Neural-network predictions for known or invented materials (not calculations).

## melt-quenched amorphous Si0.69Zr0.19Mg0.12O1.716N0.11
ML-r2SCAN with HSE06's shift results
remark: a learned potential made the glass; this method failed a lab check
estimated Tauc gap: 5.29 eV

## amorphous Hf0.9Zr0.1O2 on GaN
ML-r2SCAN with hybrid band edges results
remark: a learned potential made the glass; this method failed a lab check
band offset CBM(insulator) − CBM(semiconductor): 1.81 eV